Machine-learning estimates, not calculations

Q: What does ML-DFT-HSE06 give for the tungsten–yttrium complex (W<sub>Al</sub>–Y<sub>Al</sub>) in alpha-Al<sub>2</sub>O<sub>3</sub>?
A: The binding energy (positive if they attract) (W_Al(+2) + Y_Al(0) → W_Al–Y_Al(+2)) is 0.14 eV.